- hexagonal SrAlSbO (space group P63mc, no. 186): ML-r2SCAN+rVV10 ΔH_f -1.88 eV atom⁻¹
- β-In0.5Ga1.5O3/β-Al0.5In0.25Ga1.25O3 on β-AlGaO3(010): an ML model of a dielectric-dependent hybrid + SOC (remark: this method failed a lab check) conduction band lineup (β-Al0.5In0.25Ga1.25O3 measured from β-In0.5Ga1.5O3) 0.79 eV
- Ba3Sn2 (space group P4/mbm): ML-HSE estimated energy gap 0.00 eV
- amorphous As43Ge18Te39: an ML model of a learned potential density 5.08 g/cm3